Output of a DFT surrogate:

When melt-quenched amorphous Al47Se26As21Te6 is calculated with ML-r2SCAN+rVV10 (remark: a learned potential made the glass), the formation energy E_f is -0.57 eV atom⁻¹.

When Pna21 ZnSiN2(010) on Ibam Ba2ZnBi2(010) is calculated with ML-r2SCAN+rVV10 (remark: this method failed a lab check), the work of separation (WoS) is 1.00 J m-2.

When the ordered Ce4DyTe1.4S7.6(0001) surface (R-3m) is calculated with ML-RPBE, the CO adsorption energy (RPBE) is -0.21 eV.

We ran ML-DFT (r2SCAN) on ThOs2SiC (Cmcm) and found that its estimated VBM–CBM gap is 0.00 eV.

When 1L-ZrNCl on an Ag (111) electrode is calculated with ML-r2SCAN+rVV10, the work of separation without relaxation is 0.42 J m-2.

We ran ML-r2SCAN on a learned potential's paths on Ru migration by the vacancy mechanism in MoRu7 (P-6m2) (path: the easiest) and found that its activation barrier for hopping is 2.14 eV.

We ran ML-DFT (r2SCAN) on crystalline Zr3YN4 on amorphous ZrO2 (remark: a learned potential made the glass; this method failed a lab check) and found that its WF_eff is 3.41 eV.

When melt-quenched amorphous Si69Ti28C3 (ρ = 2.488 g/cm³) is calculated with ML-DFT (r2SCAN) (remark: a learned potential made the glass), the static dielectric constant ε0 is 20.0.

We ran ML-DFT (r2SCAN) on ScMg2ZrCu2Au2 (P-4m2) and found that its bulk modulus B is 107 GPa.

When Na (110) on a β-gallia-type Al2O3 (100) substrate is calculated with ML-r2SCAN+rVV10 (remark: this method failed a lab check), the interfacial cleavage energy is 0.30 J m-2.

When the rhombohedral Bi4Te3 (10-14)/P-AuBr (001) interface is calculated with ML-r2SCAN+rVV10 with HSE06 band edges, the valence band offset Ev(Bi4Te3) − Ev(AuBr) is 1.45 eV.

We ran ML-DFT (r2SCAN) on Sr2Pt5Si3 (Ibam) and found that its estimated VBM–CBM gap is 0.00 eV.

When Na2S3O9(SeO3) (I4/mmm) is calculated with ML-DFT (r2SCAN) (remark: without LO-TO splitting), the maximum zone-center phonon frequency (no LO-TO splitting) is 1352 cm⁻¹.

We ran ML-r2SCAN+rVV10 with HSE06 band edges on cubic LaNi2 (100) deposited on orthorhombic CaZrO3 (010) (remark: this method failed a lab check) and found that its electron Schottky barrier is 1.21 eV.

We ran ML-r2SCAN+rVV10 with HSE06 band edges on the hexagonal GaN (11-20)/tetragonal Rb2CaH4 (001) interface and found that its valence band offset Ev(GaN) − Ev(Rb2CaH4) is 1.92 eV.

We ran ML-r2SCAN+rVV10 on 1L-HfSe2 on a Pt (100) electrode and found that its work of separation without relaxation is 1.46 J m-2.